Sc18GeTe28 (R3) was studied in ML-r²SCAN+rVV10, where its enthalpy of formation equals -1.35 eV atom⁻¹.
BiLa3O4Se3 (Amm2, #38) was studied in ML-r²SCANh, where its electronic dielectric constant equals 7.18.
a film of hexagonal Mg(0001) on cubic PbS(110) was studied in ML-r²SCAN+rVV10 (remark: this method failed a lab check), where its work of separation per unit area equals 0.82 J/m².
Within ML-r2SCAN meta-GGA, amorphous Co72Sr10Al10Ca8 oxide (remark: a learned potential made the glass) is found to have a static dielectric constant ε0 of 12.8.